tetragonal NpTl4O5 (I4/m) by ML-HSE06 -> estimated min. direct gap 2.54 eV